A fitted model's guesses for possibly hypothetical materials (not calculations).

Calculations on cubic CdS(111)A covered by hexagonal AlN(11-20) with ML-r2SCAN+rVV10 (remark: this method failed a lab check) yield an ideal work of separation (W_sep) of 1.11 J m-2.

Calculations on orthorhombic Fe₃Al₂Si₄(001) covered by cubic LaPt₂(111) with ML-r2SCAN+rVV10 (remark: this method failed a lab check) yield an ideal work of separation (W_sep) of 3.38 J m-2.

Calculations on cubic HfO₂(111) covered by tetragonal MnAl(201) with ML-r2SCAN+rVV10 (remark: this method failed a lab check) yield an ideal work of separation (W_sep) of 1.22 J m-2.

Calculations on W(110) [Im-3m] covered by orthorhombic BiCuS₂(001) with ML-r2SCAN+rVV10 (remark: this method failed a lab check) yield an ideal work of separation (W_sep) of 2.81 J m-2.

Calculations on orthorhombic GeS(001) covered by trigonal MgI₂(0001) with ML-r2SCAN+rVV10 (remark: this method failed a lab check) yield an ideal work of separation (W_sep) of 0.21 J m-2.

With ML-r2SCAN+rVV10, we obtain for rhombohedral YOF(0001) covered by HfO₂(110) [Pca2₁] (remark: this method failed a lab check) an ideal work of separation (W_sep) of 1.29 J m-2.

Calculations on trigonal SrGeTeO₆(0001) covered by tetragonal TiAl₃(112) with ML-r2SCAN+rVV10 (remark: this method failed a lab check) yield an ideal work of separation (W_sep) of 0.48 J m-2.

Calculations on cubic Li₃Sb(100) covered by cubic MgO(100) with ML-r2SCAN+rVV10 (remark: this method failed a lab check) yield an ideal work of separation (W_sep) of 0.76 J m-2.

Calculations on I4/mmm MoSi2(001) on R-3m Sr3V2O8(0001) with ML-r2SCAN+rVV10 (remark: this method failed a lab check) yield an ideal work of separation (W_sep) of 0.77 J m-2.

With ML-r2SCAN+rVV10, we obtain for trigonal Se(10-10) covered by cubic MgS(100) (remark: this method failed a lab check) an ideal work of separation (W_sep) of 0.30 J m-2.

Calculations on hexagonal Ti₂AlC(0001) covered by hexagonal NbSe₂(0001) with ML-r2SCAN+rVV10 (remark: this method failed a lab check) yield an ideal work of separation (W_sep) of 3.25 J m-2.

Calculations on orthorhombic LaOS(201) covered by cubic CuAu₃(100), fit 2 with ML-r2SCAN+rVV10 (remark: this method failed a lab check) yield an ideal work of separation (W_sep) of 1.26 J m-2.

Calculations on monoclinic Ba₂ZnO₃(001) covered by cubic Nb₃Al₂C(100) with ML-r2SCAN+rVV10 (remark: this method failed a lab check) yield an ideal work of separation (W_sep) of 1.95 J m-2.

With ML-r2SCAN+rVV10, we obtain for trigonal Se(10-10) covered by orthorhombic ScSi(111) (remark: this method failed a lab check) an ideal work of separation (W_sep) of 1.87 J m-2.

Calculations on cubic SrS(100) covered by rhombohedral KErS₂(0001) with ML-r2SCAN+rVV10 (remark: this method failed a lab check) yield an ideal work of separation (W_sep) of 0.23 J m-2.

Calculations on cubic Ta(110) covered by orthorhombic BaBr₂(100) with ML-r2SCAN+rVV10 (remark: this method failed a lab check) yield an ideal work of separation (W_sep) of 1.09 J m-2.

Calculations on TiO₂(101) [I4₁/amd] covered by cubic C(100), fit 2 with ML-r2SCAN+rVV10 (remark: this method failed a lab check) yield an ideal work of separation (W_sep) of 1.75 J m-2.

Calculations on TaN(10-10) [P-6m2] covered by cubic SrO(100) with ML-r2SCAN+rVV10 (remark: this method failed a lab check) yield an ideal work of separation (W_sep) of 0.64 J m-2.

With ML-r2SCAN+rVV10, we obtain for I4/mmm VNi3(112) on Fd-3m Ge(100) (remark: this method failed a lab check) an ideal work of separation (W_sep) of 3.00 J m-2.

With ML-r2SCAN+rVV10, we obtain for tetragonal Ca₄As₂O(101) covered by orthorhombic InVO₄(011) (remark: this method failed a lab check) an ideal work of separation (W_sep) of 1.53 J m-2.

With ML-r2SCAN+rVV10, we obtain for cubic TiNiSn(110) covered by cubic Na₂Se(110), fit 2 (remark: this method failed a lab check) an ideal work of separation (W_sep) of 1.38 J m-2.

With ML-r2SCAN+rVV10, we obtain for tetragonal NiSi₃P₄(100) covered by hexagonal Y₅Si₃(10-10) (remark: this method failed a lab check) an ideal work of separation (W_sep) of 2.68 J m-2.

With ML-r2SCAN+rVV10, we obtain for cubic YMg(110) covered by hexagonal TaGe₂(10-10) (remark: this method failed a lab check) an ideal work of separation (W_sep) of 2.91 J m-2.

Calculations on rhombohedral KNdS₂(10-14) covered by cubic CuCl(110) with ML-r2SCAN+rVV10 (remark: this method failed a lab check) yield an ideal work of separation (W_sep) of 0.62 J m-2.

With ML-r2SCAN+rVV10, we obtain for cubic ZnAl₂S₄(110) covered by tetragonal Nb₄O₅(100) (remark: this method failed a lab check) an ideal work of separation (W_sep) of 1.85 J m-2.

Calculations on SrZnSi(001) [Pnma] covered by rhombohedral Al₄C₃(0001) with ML-r2SCAN+rVV10 (remark: this method failed a lab check) yield an ideal work of separation (W_sep) of 0.87 J m-2.

With ML-r2SCAN+rVV10, we obtain for cubic ZnTe(111)B covered by orthorhombic PbZrO₃(001), fit 2 (remark: this method failed a lab check) an ideal work of separation (W_sep) of 1.00 J m-2.

Calculations on Imma Zn2SnO4(101) [spinel (111)] on Pmc21 ScAlN2(010) [wurtzite (10-10)] with ML-r2SCAN+rVV10 (remark: this method failed a lab check) yield an ideal work of separation (W_sep) of 2.46 J m-2.

With ML-r2SCAN+rVV10, we obtain for monoclinic SrAl₄O₇(001) covered by cubic Pd(111) (remark: this method failed a lab check) an ideal work of separation (W_sep) of 1.39 J m-2.

Calculations on orthorhombic Cd₂GeAs₄(001) covered by cubic CoGa(110) with ML-r2SCAN+rVV10 (remark: this method failed a lab check) yield an ideal work of separation (W_sep) of 1.45 J m-2.

With ML-r2SCAN+rVV10, we obtain for P3121 Se(10-10) on Fm-3m NdSe(100) (remark: this method failed a lab check) an ideal work of separation (W_sep) of 1.81 J m-2.

With ML-r2SCAN+rVV10, we obtain for cubic HfO₂(111) covered by cubic Ba₃SnO(110) (remark: this method failed a lab check) an ideal work of separation (W_sep) of 0.53 J m-2.